{"compound": "cubic Ca", "space_group": "#229", "system": "single strontium impurity atom", "method": "ML-DFT-r2SCAN", "heat of solution from its element [eV]": 0.57}
{"compound": "Sn", "space_group": "Im-3m", "system": "dilute Ba solute", "method": "ML-DFT-r2SCAN", "heat of solution from its element [eV]": -1.18}
{"compound": "fcc Ni", "system": "single niobium impurity atom", "method": "ML-DFT-r2SCAN", "heat of solution from its element [eV]": -0.56}
{"compound": "cubic Ga", "space_group": "#223", "system": "single platinum impurity atom", "method": "ML-DFT-r2SCAN", "heat of solution from its element [eV]": -1.21}